Surrogate-model predictions for materials that may not exist (not simulated directly).

When Gd3Si2O8Br (space group Ima2) is calculated with ML-r2SCAN (remark: without LO-TO splitting), the ω_max(Γ) is 1037 1/cm.
When W2CrLiO8 (space group P2/c, monoclinic) is calculated with ML-r²SCAN+U (remark: without LO-TO splitting), the ω_max(Γ) is 941 1/cm.
We ran ML-r2SCAN on AgMnP5 (space group P-1, triclinic) (remark: without LO-TO splitting) and found that its ω_max(Γ) is 486 1/cm.
We ran ML-PBE0 on NaLaTi2O6 (space group R-3) (remark: without LO-TO splitting) and found that its ω_max(Γ) is 766 1/cm.
When Si24OSe47 (space group P1) is calculated with ML-r²SCAN+U (remark: without LO-TO splitting), the ω_max(Γ) is 684 1/cm.
When Ce2Ba2O5 (space group Pbam, orthorhombic) is calculated with ML-r2SCAN (remark: without LO-TO splitting), the ω_max(Γ) is 542 1/cm.
When AlTlS2 (space group I4/mcm, tetragonal) is calculated with ML-r²SCAN+rVV10 (remark: without LO-TO splitting), the ω_max(Γ) is 488 1/cm.
We ran ML-r²SCAN+U on ReCr10Cs3O28 (space group P63, hexagonal) (remark: without LO-TO splitting) and found that its ω_max(Γ) is 980 1/cm.
When CuZrTeIO4 (space group C2, monoclinic) is calculated with ML-r2SCAN (remark: without LO-TO splitting), the ω_max(Γ) is 729 1/cm.
When ordered Mg0.5Hg0.5SiP2 (space group I-4, tetragonal) is calculated with ML-r²SCAN+rVV10 (remark: without LO-TO splitting), the ω_max(Γ) is 484 1/cm.
When TaCu3SeS3 (space group R3m, rhombohedral) is calculated with ML-r2SCAN (remark: without LO-TO splitting), the ω_max(Γ) is 423 1/cm.
When In5C3 (space group C2, monoclinic) is calculated with ML-r2SCAN (remark: without LO-TO splitting), the ω_max(Γ) is 1313 1/cm.
When ordered Ga0.25In0.75P (space group P-43m, cubic) is calculated with ML-r2SCAN (remark: without LO-TO splitting), the ω_max(Γ) is 342 1/cm.
We ran ML-r2SCAN on PdK2As2 (space group Cmcm, orthorhombic) (remark: without LO-TO splitting) and found that its ω_max(Γ) is 289 1/cm.
When WNiBa2O6 (space group I4/m, tetragonal) is calculated with ML-r²SCAN+U (remark: without LO-TO splitting), the ω_max(Γ) is 824 1/cm.
We ran ML-r²SCAN+U on Ba2BiCoO5 (space group Pnma) (remark: without LO-TO splitting) and found that its ω_max(Γ) is 672 1/cm.
When HfMg2F8 (space group C2/m, monoclinic) is calculated with ML-r2SCAN (remark: without LO-TO splitting), the ω_max(Γ) is 624 1/cm.
We ran ML-r2SCAN on Co3Ga4 (space group Amm2) (remark: without LO-TO splitting) and found that its ω_max(Γ) is 289 1/cm.
When RbInW2O8 (space group C2/c) is calculated with ML-r2SCAN (remark: without LO-TO splitting), the ω_max(Γ) is 951 1/cm.
We ran ML-r²SCAN+rVV10 on Ta2NbS6 (space group P-31m) (remark: without LO-TO splitting) and found that its ω_max(Γ) is 384 1/cm.
We ran ML-r2SCAN on AuAcO2 (space group R-3m, rhombohedral) (remark: without LO-TO splitting) and found that its ω_max(Γ) is 624 1/cm.
When ordered Ba2Br0.25Cl0.75N (space group C2/m, monoclinic) is calculated with ML-r²SCAN+rVV10 (remark: without LO-TO splitting), the ω_max(Γ) is 412 1/cm.
We ran ML-r2SCAN on ReRaH9 (space group Cmcm, orthorhombic) (remark: without LO-TO splitting) and found that its ω_max(Γ) is 2187 1/cm.
We ran ML-r²SCAN+U on Ba2FeCrO5 (space group P63/mmc) (remark: without LO-TO splitting) and found that its ω_max(Γ) is 716 1/cm.
We ran ML-r2SCAN on CaLi2SiS4 (space group I-42m, tetragonal) (remark: without LO-TO splitting) and found that its ω_max(Γ) is 515 1/cm.
We ran ML-r2SCAN on Ni2V3As2N (space group F-43m, cubic) (remark: without LO-TO splitting) and found that its ω_max(Γ) is 610 1/cm.
When Nb5Pb12S22 (space group Cm, monoclinic) is calculated with ML-r2SCAN (remark: without LO-TO splitting), the ω_max(Γ) is 387 1/cm.
We ran ML-r²SCAN+rVV10 on Sr5AuI5 (space group C2/m) (remark: without LO-TO splitting) and found that its ω_max(Γ) is 139 1/cm.
We ran ML-r2SCAN on RhBaP (space group P422, tetragonal) (remark: without LO-TO splitting) and found that its ω_max(Γ) is 375 1/cm.
When VPS4 (space group P-1, triclinic) is calculated with ML-r²SCAN+rVV10 (remark: without LO-TO splitting), the ω_max(Γ) is 609 1/cm.
We ran ML-r2SCAN on AlGaInMnO6 (space group P31m, trigonal) (remark: without LO-TO splitting) and found that its ω_max(Γ) is 756 1/cm.
When PdBa2F8 (space group P213, cubic) is calculated with ML-r2SCAN (remark: without LO-TO splitting), the ω_max(Γ) is 595 1/cm.